Machine-learned estimates follow: all values approximate what the named method would give, and none is a calculation or measurement. Some random noise has been added.

For a system consisting of the Ge_Si substitutional defect where TaB2 (AlB2 type) meets Si(001) (remark: an idealized interface), the ML-r2SCAN dopant segregation energy is about 0.12 eV.
The short answer is that the ML-r2SCAN best-site segregation energy for substitutional Sb at the junction of TaRh3 and Si(110) (remark: an idealized interface) is about -1.0 eV.
Within the ML-r2SCAN approximation, the solute segregation energy (energy with the dopant at its preferred interface site less that with it in the semiconductor) for a single Pd interstitial at the amorphous Sc0.9Al0.1O1.5/Si(001) interface (remark: an idealized interface; a learned potential made the glass) takes the value 0.32 eV.
The value we adopt for the ML-r2SCAN solute segregation energy (energy with the dopant at its preferred interface site less that with it in the semiconductor) of interstitial Mn at the junction of Zr3Si2 and Ge(110) (remark: an idealized interface) is -3.0 eV.
Checked the ML-r2SCAN interfacial dopant segregation energy for a substitutional Al atom at the Sc2Pt/Si(111) interface (remark: an idealized interface) and got -0.40 eV.
With the ML-r2SCAN functional, the energy of segregation (dopant at the optimal interface site minus dopant in the semiconductor) for vanadium at an interstitial site in the interfacial region of Cd/Si(110) (remark: an idealized interface) works out to -1.43 eV.
